Predictions of a model fitted to DFT (not simulated directly).

Calculations on Ga2Zn3Ge3N8 (110) [P-4, #81] with ML-r2SCAN meta-GGA yield a specific surface energy of 2.0 J/m^2.